Estimates for ideal, clean interfaces

Pnnm Pd2B(110) on P-421m BaS3(101) by ML-estimated r2SCAN+rVV10 (remark: this method failed a lab check: work of separation) → work of separation 1.1 J/m²
Ni2Si(100)–Rh(111) interface by ML-estimated r2SCAN+rVV10 (remark: this method has passed no lab check, and failed one on pairs that react) → work of separation 4.3 J/m²
monoclinic ZrTe3(10-1) on top of cubic MgPd(110) by ML-estimated r2SCAN+rVV10 → work of separation 1.5 J/m²
P6/mmm MgB2(10-10) on P-3m1 Ag2F(10-10) by ML-estimated r2SCAN+rVV10 → work of separation 2.9 J/m²
hexagonal Nb2AlC(0001) on top of tetragonal CaMoO4(101) by ML-estimated r2SCAN+rVV10 (remark: this method failed a lab check: work of separation) → work of separation 2 J/m²
orthorhombic CaTi2O4(001) on top of hexagonal NiSb(10-11) by ML-estimated r2SCAN+rVV10 → work of separation 1.8 J/m²
rhombohedral CuAlO2(01-12) on top of orthorhombic SrHfO3(010) by ML-estimated r2SCAN+rVV10 → work of separation 1.8 J/m²
orthorhombic FeAl6(100) on top of tetragonal Mo2N(001) by ML-estimated r2SCAN+rVV10 → work of separation 3.1 J/m²